Surrogate-model predictions

Crystal, Theory, Remark, Work of separation [J/m²]
Fd-3m C(110) on P63/mmc GaS(0001), ML-predicted r2SCAN+rVV10, -, 0.33
IrGe(011) [Pnma]/PdCu3(100) [Pm-3m], ML-predicted r2SCAN+rVV10, -, 2.91
Ti3O(0001) [P-31c]/TiGe2(001) [Fddd], ML-predicted r2SCAN+rVV10, -, 4.43
InSe(0001) [P63/mmc]/RbDyO2(0001) [R-3m], ML-predicted r2SCAN+rVV10, -, 0.26
WN(10-10) [P-6m2]/LaGa2(10-11) [P6/mmm], ML-predicted r2SCAN+rVV10, -, 1.84
TiN(001) on HfSiO4(100), ML-predicted r2SCAN+rVV10, this method failed a lab check: a work of adhesion's change between two substrates, 0.77
SrSb2O6(11-20) [P-31m]/Ag2GeO3(010) [P212121], ML-predicted r2SCAN+rVV10, -, 1.45
Ti3InN(100) [Pm-3m]/Cs2O(10-14) [R-3m], ML-predicted r2SCAN+rVV10, this method failed a lab check: work of separation, 1.51
Nb4O5(201) [P42/nmc]/YB2(10-10) [P6/mmm], ML-predicted r2SCAN+rVV10, -, 3.33
YMg(111) [Pm-3m]/MgI2(0001) [P-3m1], ML-predicted r2SCAN+rVV10, this method failed a lab check: work of separation, 0.42
Mg3Sb2(0001) [P-3m1]/Fe3Al2Si3(001) [P-1], ML-predicted r2SCAN+rVV10, -, 2.05
NbRu(111) [P4/mmm]/RbTbS2(10-14) [R-3m], ML-predicted r2SCAN+rVV10, this method failed a lab check: work of separation, 1.86
Mo3Ge(100) [Pm-3n]/ZrO2(001) [P42/nmc], ML-predicted r2SCAN+rVV10, this method failed a lab check: work of separation, 1.88
P4mm BaTiO3(100) on I4/mmm Sr3Ti2O7(001), ML-predicted r2SCAN+rVV10, -, 2.91
BeTe(100) [F-43m]/NaLuS2(10-14) [R-3m], ML-predicted r2SCAN+rVV10, -, 0.92
PbClF(001) [P4/nmm]/InGaAs2(001) [P-4m2] [zincblende (100)], ML-predicted r2SCAN+rVV10, -, 0.54
PtSn2(111) [Fm-3m]/HoS(100) [Fm-3m], ML-predicted r2SCAN+rVV10, -, 1.22
ScCl3(0001) [R-3]/HfS2(0001) [P-3m1], ML-predicted r2SCAN+rVV10, -, 0.23
Fm-3m Pt(111) on P42/mnm TaO2(100), ML-predicted r2SCAN+rVV10, -, 2.41
Ni3Ge(100) [Pm-3m]/Ta5N6(10-10) [P63/mcm], ML-predicted r2SCAN+rVV10, -, 5.23
CaCl2(010) [Pnnm]/LaCuOSe(102) [P4/nmm], ML-predicted r2SCAN+rVV10, -, 0.66
PrHg(110) [Pm-3m]/Ge2ON2(110) [Cmc21], ML-predicted r2SCAN+rVV10, this method failed a lab check: work of separation, 2.44
Pd2Si(0001) [P-62m]/YH2(111) [Fm-3m], ML-predicted r2SCAN+rVV10, -, 2.63
Ni2B(110) [I4/mcm]/YSi2(10-10) [P6/mmm], ML-predicted r2SCAN+rVV10, -, 4.58
I4/mmm TiAl3(101) on Pm-3m LaSn3(100), ML-predicted r2SCAN+rVV10, -, 2.43
HfTe3(001) [P21/m]/Ba2PdF6(100) [Cmce], ML-predicted r2SCAN+rVV10, this method failed a lab check: work of separation, 0.15
Zn(0001) on Pd2Si(10−11) (Fe2P structure), ML-predicted r2SCAN+rVV10, "this method has passed no lab check, and failed one on pairs that react", 2.13
LaAlO3(110) [Pm-3m]/Na2Se(110) [Fm-3m], ML-predicted r2SCAN+rVV10, -, 0.79
Fm-3m Al(111) on Fd-3m LiGa(111), ML-predicted r2SCAN+rVV10, -, 1.03
AgMg(110) on HfN(110), ML-predicted r2SCAN+rVV10, "this method has passed no lab check, and failed one on pairs that react", 2.59
YCuO2(11-22) [P63/mmc]/AgGaSe2(101) [I-42d], ML-predicted r2SCAN+rVV10, -, 1.01
K(110) on K-terminated KMgF3(001), ML-predicted r2SCAN+rVV10, this method failed a lab check: a work of adhesion's change between two substrates, 0.18